Calculated results with some random noise added

When Hf-site Ca neighboring Hf-site Sn in monoclinic HfO2 is calculated with approximate DFT-HSE06 (remark: the host may rearrange around Ca_Hf–Sn_Hf(0); the host may rearrange around Ca_Hf(0)), the complex binding energy for Ca_Hf^0 + Sn_Hf^0 ⇌ (Ca_Hf-Sn_Hf)^0 (positive = bound) is 0.24 eV.